{"compound": "SrHg4Te5", "space_group": "No. 2", "system": "for T = 300 K", "method": "ML-r²SCAN+rVV10", "κL at 100 nm grain size [W/(m·K)]": 0.330}
{"compound": "Gd3MnAsS7", "space_group": "No. 173", "system": "for T = 300 K", "method": "ML-r²SCAN", "κL at 100 nm grain size [W/(m·K)]": 0.99}
{"compound": "SrMg2Ti2MnN6", "space_group": "P-1", "system": "at 300 K", "method": "ML-r²SCAN", "κL at 100 nm grain size [W/(m·K)]": 4.34}
{"compound": "ZnIn2Te3S", "space_group": "P1", "system": "at 300 K", "method": "ML-r²SCAN+rVV10", "κL at 100 nm grain size [W/(m·K)]": 2.30}
{"compound": "La3MnFeSe7", "space_group": "No. 173", "system": "for T = 300 K", "method": "ML-r²SCAN+rVV10", "κL at 100 nm grain size [W/(m·K)]": 0.82}
{"compound": "AsTaSe4", "space_group": "No. 2", "system": "for T = 300 K", "method": "ML-r²SCAN+U", "κL at 100 nm grain size [W/(m·K)]": 1.36}
{"compound": "Fr2Te", "space_group": "No. 194", "system": "for T = 300 K", "method": "ML-r²SCAN+rVV10", "κL at 100 nm grain size [W/(m·K)]": 0.430}
{"compound": "Sr3Ca15Mg2Ge10", "space_group": "P-1", "system": "at 300 K", "method": "ML-r²SCAN", "κL at 100 nm grain size [W/(m·K)]": 0.91}
{"compound": "LiAg2SbSeS3", "space_group": "No. 14", "system": "for T = 300 K", "method": "ML-r²SCAN+rVV10", "κL at 100 nm grain size [W/(m·K)]": 0.46}
{"compound": "EuHCl (europium hydride chloride)", "space_group": "No. 15", "system": "for T = 300 K", "method": "ML-r²SCAN", "κL at 100 nm grain size [W/(m·K)]": 2.01}
{"compound": "CaLa2Se4", "space_group": "No. 122", "system": "for T = 300 K", "method": "ML-r²SCAN+rVV10", "κL at 100 nm grain size [W/(m·K)]": 1.23}
{"compound": "GaMn4O8", "space_group": "No. 12", "system": "for T = 300 K", "method": "ML-r²SCAN+U", "κL at 100 nm grain size [W/(m·K)]": 7.7}
{"compound": "Hf2Ni2InP", "space_group": "No. 122", "system": "for T = 300 K", "method": "ML-r²SCAN", "κL at 100 nm grain size [W/(m·K)]": 6.1}
{"compound": "AgScSe2", "space_group": "Cm", "system": "at 300 K", "method": "ML-r²SCAN", "κL at 100 nm grain size [W/(m·K)]": 0.81}
{"compound": "Zn6Si3Sn3As4N8", "space_group": "No. 99", "system": "for T = 300 K", "method": "ML-r²SCAN+rVV10", "κL at 100 nm grain size [W/(m·K)]": 5.0}
{"compound": "Cu2GaGePS3", "space_group": "No. 8", "system": "for T = 300 K", "method": "ML-r²SCAN", "κL at 100 nm grain size [W/(m·K)]": 4.24}
{"compound": "cubic Rb2KYF6", "system": "for T = 300 K", "method": "ML-r²SCAN", "κL at 100 nm grain size [W/(m·K)]": 0.85}
{"compound": "NaCuVO4", "space_group": "No. 74", "system": "for T = 300 K", "method": "ML-r²SCAN", "κL at 100 nm grain size [W/(m·K)]": 2.83}
{"compound": "Li2MnF5", "space_group": "No. 15", "system": "for T = 300 K", "method": "ML-r²SCAN+U", "κL at 100 nm grain size [W/(m·K)]": 1.96}
{"compound": "MgIn2Te3S", "space_group": "P1", "system": "at 300 K", "method": "ML-r²SCAN+rVV10", "κL at 100 nm grain size [W/(m·K)]": 2.00}
{"compound": "ordered Hg0.5Cd0.5S", "space_group": "No. 115", "system": "for T = 300 K", "method": "ML-r²SCAN", "κL at 100 nm grain size [W/(m·K)]": 1.04}
{"compound": "KP4N7", "space_group": "No. 15", "system": "for T = 300 K", "method": "ML-r²SCAN", "κL at 100 nm grain size [W/(m·K)]": 8.2}
{"compound": "ZrMn2S2O3", "space_group": "No. 12", "system": "for T = 300 K", "method": "ML-r²SCAN+U", "κL at 100 nm grain size [W/(m·K)]": 2.82}
{"compound": "NiCo(TeO3)2", "space_group": "No. 5", "system": "for T = 300 K", "method": "ML-r²SCAN+U", "κL at 100 nm grain size [W/(m·K)]": 2.00}
{"compound": "ScGaO3", "space_group": "Pnma", "system": "at 300 K", "method": "ML-r²SCAN", "κL at 100 nm grain size [W/(m·K)]": 3.98}
{"compound": "ordered Mg0.5Cd0.5O", "space_group": "No. 141", "system": "for T = 300 K", "method": "ML-r²SCAN", "κL at 100 nm grain size [W/(m·K)]": 4.18}
{"compound": "Ca3SeO2", "space_group": "No. 164", "system": "for T = 300 K", "method": "ML-r²SCAN+rVV10", "κL at 100 nm grain size [W/(m·K)]": 5.7}
{"compound": "NbOCl2 (niobium oxydichloride)", "space_group": "No. 194", "system": "for T = 300 K", "method": "ML-r²SCAN+rVV10", "κL at 100 nm grain size [W/(m·K)]": 9.5}
{"compound": "Sn3W(AsO4)6", "space_group": "No. 146", "system": "for T = 300 K", "method": "ML-r²SCAN", "κL at 100 nm grain size [W/(m·K)]": 1.10}
{"compound": "NaSmMnWO6", "space_group": "No. 4", "system": "for T = 300 K", "method": "ML-r²SCAN+U", "κL at 100 nm grain size [W/(m·K)]": 2.26}
{"compound": "MgZn4O5", "space_group": "Fdd2", "system": "at 300 K", "method": "ML-r²SCAN", "κL at 100 nm grain size [W/(m·K)]": 11.0}
{"compound": "SrAgSb", "space_group": "P63/mmc", "system": "at 300 K", "method": "ML-r²SCAN", "κL at 100 nm grain size [W/(m·K)]": 1.61}